Surrogate-model predictions

With ML-predicted r2SCAN+rVV10, we obtain for hexagonal MoN(11-20)/α-BiNbO4(010) (remark: this method failed a lab check: work of separation) a work per unit area to separate the interface into two free surfaces of 1.9 J/m^2.

With ML-predicted r2SCAN+rVV10, we obtain for orthorhombic V3B4(110)/α-Ti2Se(010) a work per unit area to separate the interface into two free surfaces of 3.5 J/m^2.